Estimates from a network trained on simulations for possibly hypothetical materials.

## BaUN2 [R-3m], (01-15) surface
ML-r2SCAN results
r²SCAN ΔE<sub>ads</sub>(S): -2.5 eV

## (10-17) C<sub>2</sub>MgN<sub>3</sub>Ti<sub>4</sub> surface [R-3m]
ML-RPBE results
RPBE-calculated hydrogen adsorption energy ΔE_H*: -0.4 eV

## (100) Bi<sub>4</sub>Se<sub>3</sub>Te<sub>3</sub> surface [Cm]
an ML model of the study of adsorption in HSE06 (starting from r2SCAN+rVV10's structures) results
E<sub>ads</sub>(O) from HSE06: 2.0 eV

## NbCrBN [Cmcm], (120) surface
an ML model of the study of adsorption in HSE06+D4 (starting from r2SCAN's structures) results
hydrogen adsorption energy E<sub>ads</sub> at the HSE06-D4 level: -0.7 eV

## (122) PZnZr<sub>2</sub> surface [Amm2]
ML-RPBE results
RPBE-calculated hydrogen adsorption energy ΔE_H*: -0.8 eV

## (110) Ru<sub>3</sub>Y<sub>4</sub> surface [I-43d]
ML-r2SCAN results
adsorption energy of CO calculated with the r²SCAN functional: -2.8 eV

## (211) RuZn<sub>7</sub> surface [Fm-3m]
ML-RPBE results
RPBE-calculated hydrogen adsorption energy ΔE_H*: -0.3 eV

## (10-14) Ba<sub>2</sub>Ge<sub>2</sub>Sn surface [R-3m]
ML-RPBE results
RPBE-calculated sulfur adsorption energy ΔE_S*: -1.4 eV